Surrogate-model predictions

orthorhombic ZrSi (010) deposited on TaN (112̄0) (P6̄m2) by ML-r2SCAN+rVV10 => work of separation W_sep 3.2 J/m²
Fm-3m NaCl(100) on Cmc21 Ca3Ti2O7(100) by ML-r2SCAN+rVV10 => work of separation W_sep 1 J/m²
tetragonal NbP (001) deposited on tetragonal Ba₂OTe (001) by ML-r2SCAN+rVV10 (remark: this method failed a lab check: work of separation) => work of separation W_sep 1.2 J/m²
tetragonal La₂BiO₂ (101) deposited on rhombohedral RbHoS₂ (101̄1) by ML-r2SCAN+rVV10 (remark: this method failed a lab check: work of separation) => work of separation W_sep 1.1 J/m²
cubic NdHg (111) deposited on rhombohedral PdCoO₂ (0001) by ML-r2SCAN+rVV10 => work of separation W_sep 4 J/m²
cubic Nb (110) deposited on orthorhombic MoP₂ (021) by ML-r2SCAN+rVV10 => work of separation W_sep 4 J/m²
monoclinic CoGe (100) deposited on cubic ZrRh₃ (111) by ML-r2SCAN+rVV10 => work of separation W_sep 3.8 J/m²
Im-3m Na(100) on Fm-3m Pb(111) by ML-r2SCAN+rVV10 => work of separation W_sep 0.7 J/m²
Co(0001) on Si-ended CoSi(111) (FeSi structure) by ML-r2SCAN+rVV10 (remark: this method has passed no lab check, and failed one on pairs that react) => work of separation W_sep 3.9 J/m²
Pmc21 AlGaN2(100) [wurtzite (11-20)] on P3121 AlPO4(10-10) by ML-r2SCAN+rVV10 => work of separation W_sep 1.5 J/m²
orthorhombic Mg₂SiO₄ (100) deposited on cubic PbTe (100) by ML-r2SCAN+rVV10 => work of separation W_sep 0.6 J/m²
hexagonal Lu (0001) deposited on tetragonal AgAlTe₂ (110) by ML-r2SCAN+rVV10 (remark: this method failed a lab check: work of separation) => work of separation W_sep 2 J/m²
tetragonal Zr₅Te₄ (110) deposited on cubic Rh (110) by ML-r2SCAN+rVV10 => work of separation W_sep 2.8 J/m²
cubic BeSe (110) deposited on monoclinic InTaO₄ (010) by ML-r2SCAN+rVV10 => work of separation W_sep 1.2 J/m²
cubic PbS (111) deposited on tetragonal ThCl₄ (100) by ML-r2SCAN+rVV10 => work of separation W_sep 0.2 J/m²
TaN (101̄0) (P6̄2m) deposited on orthorhombic BaSiN₂ (010) by ML-r2SCAN+rVV10 (remark: this method failed a lab check: work of separation) => work of separation W_sep 1 J/m²